Properties predicted by machine learning for real and hypothetical materials (not simulated directly).

crystal	symmetry	method	clamped-ion dielectric permittivity ε(∞)
rhombohedral B2 Hf1 Mg1 O6	R$\bar{3}$	ML-r2SCANh	3.18